{"compound": "CuGa2/cadmium sulfide (0001) contact", "method": "ML-r2SCAN with HSE06 band edges", "remark": "this method failed a lab check", "Schottky barrier to the conduction band [eV]": 0.22}
{"compound": "gadolinium/cadmium telluride (110) contact", "method": "ML-DFT-r2SCAN", "interfacial energy γ [J m-2]": -2.14}
{"compound": "film of platinum (111) on disilicon dinitride oxide (010)", "method": "ML-r2SCAN+rVV10 with HSE06 band edges", "Schottky barrier to the conduction band [eV]": 4.69}
{"compound": "tetragonal tungsten disilicide (001)/cubic actinium dihydride (110) junction", "method": "ML-r2SCAN+rVV10", "remark": "this method failed a lab check", "work of separation [J m-2]": 2.10}
{"compound": "Pd4Mg9Y3La4 (214) surface", "space_group": "No. 123", "method": "ML-DFT-r2SCAN", "workfunction [eV]": 3.22}
{"compound": "Ga2MnCr3 (110) surface", "space_group": "No. 99", "method": "ML-RPBE", "nitrogen adsorption energy calculated with the RPBE functional [eV]": -0.61}
{"compound": "Al6Zn3SiP4Se8 (103) surface", "space_group": "No. 121", "method": "ML-DFT-r2SCAN", "surface energy per unit area [J m-2]": 0.77}
{"compound": "Ba2MgMo4O22Se4", "space_group": "No. 1", "method": "ML-r2SCAN+U", "electron effective mass [m_e]": 11.3}
{"compound": "In0.5625Al0.3125Ga0.125P/Al0.25Ga0.75As on InP(110)", "method": "ML-HSE06 with spin–orbit coupling", "remark": "this method failed a lab check", "VBM of In0.5625Al0.3125Ga0.125P relative to Al0.25Ga0.75As [eV]": -0.48}
{"compound": "GeAs2Se5", "space_group": "No. 4", "method": "ML-DFT-r2SCAN", "high-frequency relative permittivity": 7.10}
{"compound": "Tb2BaO4", "space_group": "No. 63", "method": "ML-DFT-r2SCAN", "remark": "without LO-TO splitting", "highest optical phonon frequency at Γ [cm^-1]": 574}
{"compound": "Aurivillius-phase Ta2Bi2CaO9", "space_group": "No. 36", "system": "Bi-on-Ca antisite defect (BiCa), at the defect's most favorable μ limit", "method": "ML-r2SCAN with HSE06 band edges", "remark": "further charges may be stable", "defect formation energy at mid-gap [eV]": -0.67}